- Ga<sub>2</sub>La<sub>2</sub>BaO<sub>7</sub> (#139): ML-r²SCAN+U isochoric specific heat at 298 K 0.372 J/(g K)
- LaYZr5Rh5 (Pmc21): ML-r2SCAN meta-GGA reflectance (650 nm) 51.9 %